Values estimated by a neural network for real and hypothetical materials:

Q: What does an ML model of a dielectric-dependent hybrid+SOC give for NaNbO₃/BiScO₃, coherently strained to (001)-oriented Sr₀.₅Pb₀.₅Hf₀.₇₅Sn₀.₂₅O₃ (remark: this method failed a lab check)?
A: The VBO (NaNbO₃ − BiScO₃) is -0.36 eV.

Task: estimate the ML-r²SCAN+rVV10 result for the (230) surface of Zn4Se3S [Pmn21].
Answer: IP 6.07 eV

Task: estimate the ML-r²SCAN+rVV10 with HSE06 band edges result for a W(110) (Im3̄m) contact to InSe(0001) (P6₃/mmc), fit 2 (remark: this method failed a lab check).
Answer: electron barrier height 0.61 eV

Q: What does ML-DFT-HSE06 give for amorphous Ge₁₄Si₁₃Se₇₃ (at.%) (remark: a learned potential made the glass)?
A: The estimated E_g excluding tail states is 2.51 eV.

Task: estimate the ML-DFT-r2SCAN result for Co₃₈Fe₃₄B₂₈ glass (at.%) (remark: a learned potential made the glass).
Answer: formation energy E_f -0.02 eV atom⁻¹

Task: estimate the ML-DFT-HSE06 result for Ba2MnGaS5 [Cmc21].
Answer: estimated VBM–CBM gap 0.67 eV

Q: What does ML-DFT-r2SCAN give for Sr₂RuGe₂ [C2/m]?
A: The B_0 is 48.7 GPa.

Task: estimate the ML-DFT-r2SCAN result for Ac₂Ti₂SnSi₂O₁₃ [P312].
Answer: total (electronic + ionic) dielectric constant 17.5